A fitted model's guesses (not simulated directly):

ML-r²SCAN+SOC gives ThVO4F (C2/m) a valence spin splitting of 0.00 meV. ML-r²SCAN+SOC predicts that P2S6Zn2 (P-1) has a valence spin splitting of 0.00 meV. ML-r²SCAN+SOC predicts that C10H24Br6Ga2N2 (P-1) has a valence spin splitting of 0.00 meV. ML-r²SCAN+SOC predicts that BrFeS (Pmmn) has a valence spin splitting of 0.00 meV. ML-r²SCAN+SOC predicts that K3LaBi2S6 (C2/m) has a valence spin splitting of 0.00 meV. ML-r²SCAN+SOC gives C8H6Cl2Cu2B4 (P21/c) a valence spin splitting of 0.00 meV. ML-r²SCAN+SOC gives K3Li7Nb9O30Os (R-3c) a valence spin splitting of 0.00 meV. ML-r²SCAN+SOC predicts that C6CdK2MgN6S6 (C2) has a valence spin splitting of 0.55 meV. ML-r²SCAN+SOC gives BaCu2O2 (I41/amd) a valence spin splitting of 0.00 meV. ML-r²SCAN+SOC predicts that NaRbGe2Cl6 (R3) has a valence spin splitting of 0.15 meV. ML-r²SCAN+SOC predicts that C12H7FeSbO3S3 (P21) has a valence spin splitting of 3.08 meV. ML-r²SCAN+SOC gives FK4O4V (Cc) a valence spin splitting of 0.01 meV.